Estimates for ideal, clean interfaces

Within ML-estimated r2SCAN+rVV10, TbAs(100) (Fm-3m)/Co2MnSi(110) (Fm-3m) is found to have a work of separation of 2.06 J/m2.
P213 CoSi(100) on P-3m1 CaMg2N2(10-11) was studied in ML-estimated r2SCAN+rVV10 (remark: this method failed a lab check: work of separation), where its work of separation equals 1.38 J/m2.
Mo2C(111) (Pbcn)/MgPd(110) (Pm-3m) was studied in ML-estimated r2SCAN+rVV10, where its work of separation equals 2.9 J/m2.
Within ML-estimated r2SCAN+rVV10, NbSi2(10-11) (P6_222)/CuTe(001) (Pmmn) is found to have a work of separation of 1.13 J/m2.
Within ML-estimated r2SCAN+rVV10, YPd3(100) (Pm-3m)/NaCl(100) (Fm-3m) (remark: this method failed a lab check: work of separation) is found to have a work of separation of 1 J/m2.
Within ML-estimated r2SCAN+rVV10, MoP(10-10) (P-6m2)/Te(10-10) (P3_121) (remark: this method failed a lab check: work of separation) is found to have a work of separation of 0.57 J/m2.
Within ML-estimated r2SCAN+rVV10, PtSi(100) (Pnma)/NiB(010) (Cmcm) is found to have a work of separation of 2.75 J/m2.
Within ML-estimated r2SCAN+rVV10, Fm-3m Pt(111) on Pnma CaZrO3(100) (remark: this method failed a lab check: work of separation) is found to have a work of separation of 1.69 J/m2.
P63/mmc Sr(0001) on P63/mmc Hf(0001) was studied in ML-estimated r2SCAN+rVV10, where its work of separation equals 1.83 J/m2.
Within ML-estimated r2SCAN+rVV10, TaO2(100) (P4_2/mnm)/TaNi3(001) (Pmmn) is found to have a work of separation of 1.96 J/m2.
NbAs(001) (I4_1md)/CoGe(100) (C2/m) was studied in ML-estimated r2SCAN+rVV10, where its work of separation equals 3.77 J/m2.
Pnnm Pd2B(010) on P63/m Si3N4(10-10) was studied in ML-estimated r2SCAN+rVV10 (remark: this method failed a lab check: work of separation), where its work of separation equals 2.08 J/m2.
Within ML-estimated r2SCAN+rVV10, R-3m HgIn(01-12) on I4/mcm TiSb2(112) is found to have a work of separation of 1.17 J/m2.
Within ML-estimated r2SCAN+rVV10, CrB4(001) (Pnnm)/Pt3Si(110) (C2/m) is found to have a work of separation of 3.85 J/m2.
CsF(110) (Fm-3m)/GeO2(10-11) (P3_121) was studied in ML-estimated r2SCAN+rVV10, where its work of separation equals 0.44 J/m2.
Within ML-estimated r2SCAN+rVV10, Pd3Sn(100) (Pm-3m)/YMg(100) (Pm-3m) is found to have a work of separation of 4.03 J/m2.
NiB(010) (Cmcm)/Bi2Te2S(0001) (R-3m) was studied in ML-estimated r2SCAN+rVV10 (remark: this method failed a lab check: work of separation), where its work of separation equals 0.68 J/m2.
P4/mmm NbIr(101) on I41md TaP(001) was studied in ML-estimated r2SCAN+rVV10, where its work of separation equals 4.85 J/m2.
Within ML-estimated r2SCAN+rVV10, TaC(100) (Fm-3m)/RuO2(101) (P4_2/mnm) is found to have a work of separation of 1.82 J/m2.
Within ML-estimated r2SCAN+rVV10, LaMg(100) (Pm-3m)/NiSb2(101) (Pnnm) is found to have a work of separation of 2.38 J/m2.
Within ML-estimated r2SCAN+rVV10, Nb3B4(001) (Immm)/Cu3TaS4(110) (P-43m) (remark: this method failed a lab check: work of separation) is found to have a work of separation of 1.82 J/m2.
Ni3N(0001) (P6_322)/Gd2BiO2(101) (I4/mmm) was studied in ML-estimated r2SCAN+rVV10, where its work of separation equals 1.94 J/m2.
Pmmn Cu3Al(001) on Pnma NiSi(001) was studied in ML-estimated r2SCAN+rVV10, where its work of separation equals 2.87 J/m2.
Within ML-estimated r2SCAN+rVV10, SnF3(100) (Fm-3m)/MgSiAs2(001) (I-42d) is found to have a work of separation of 1.78 J/m2.